Provenance: each value below was estimated by a machine-learned model emulating the named method, and none was calculated or measured. Some random noise has been added.

In the case of one F atom in an interstitial position at the Si(111) face beneath a layer of TiB2 (remark: an idealized interface), the interfacial dopant segregation energy from ML-estimated r2SCAN is -1.2 eV.
At the ML-estimated HSE06 level, the pair binding energy (energy of the isolated neutral defects minus that of the neutral pair) for a complex of interstitial Zn and O at an interstitial site at nearest-neighbour separation in germanium is 1.20 eV.
For reference, the ML-estimated HSE06 pair binding strength (energy by which the neutral pair lies below its separate neutral constituents) for a single Sb atom replacing Ge in the first coordination shell of a substitutional Pt atom in Ge is 1.52 eV.
For a vacant site bordered by one As and one Ge in substitutional positions in silicon, the ML-estimated HSE06 vacancy-dopant cluster binding energy (amount by which the neutral cluster lies below all its isolated neutral parts) is 2.3 eV.
The ML-estimated r2SCAN film-substrate work of separation (including relaxation, with the impurity remaining on the surface where it is more stable) for a film of Pt(001) on Pd-ended delafossite-type PdCoO2(0001) with a sheet density of 6.1e14 N atoms per cm² at the interface (remark: not checked against measurements) is 2.6 J/m².
ML-estimated r2SCAN puts the interfacial segregation energy (energy at the preferred interface site, taking the semiconductor interior as zero) for the Mo interstitial at the interface of Ge(111) with an overlayer of Sn (white tin) (remark: an idealized interface) at -1.3 eV.
Within ML-estimated HSE06, the neutral-pair binding energy (positive when the pair is more stable than its separate neutral parts) for the nearest-neighbour pair of P at a site normally held by O and the Au-on-Ti substitution in TiO2 (I41/amd) comes to 2.65 eV.
The ML-estimated HSE06 number for the binding energy (separated minus paired, all defects neutral) of hexagonal La2O3 with the W interstitial sitting right next to Cl on the O sublattice is -0.1 eV.
The ML-estimated r2SCAN data give the best-site segregation energy for a single Cl interstitial at an interface site in the HfGe/Si(110) stack (remark: an idealized interface) as -1.8 eV.
This section concerns a defect pair in bixbyite In2O3 with an extra Na atom between lattice sites next to a single Nb interstitial, whose pair dissociation energy (energy needed to split the neutral pair into isolated neutral defects) in ML-estimated HSE06 is -0.60 eV.
The entry for the H interstitial at the interface between TiSi and Ge(111) (remark: an idealized interface) records the ML-estimated r2SCAN interfacial segregation energy as -1.9 eV.
Our ML-estimated r2SCAN+rVV10 estimate of the relaxed film-substrate work of separation for TiN(001) on TiB(210) (FeB structure) with Al at a coverage of 0.56 ML between them (remark: this method has passed no lab check, and failed one on pairs that react) is 1.6 J/m2.
If you need the neutral-pair binding energy for Si on the O sublattice next to one Ru atom in an interstitial position in Sc2O3 (Ia-3), ML-estimated HSE06 gives 4.1 eV.
The ML-estimated HSE06 prediction for the binding energy (neutral pair relative to its separate neutral parts, positive if bound) of the 1NN complex of substitutional Sb on the S site with a single S vacancy in MoS2 (P63/mmc) is about 1.13 eV.
The table lists the ML-estimated HSE06 interstitial trapping energy (energy before capture minus energy after, neutral charge states throughout) for the defect in Si made by adding the Mn interstitial to a vacancy whose nearest neighbours include four As as about 1.6 eV.
